Estimated by a model fitted to DFT

{"formula": "alpha-Al2O3", "sg": "#167", "case": "oxygen-carbon pair (O_i–C_O)", "xc": "ML-estimated HSE", "remark": "shallow levels aren't counted", "transition level (4+/3+) above E_v [eV]": 1.75}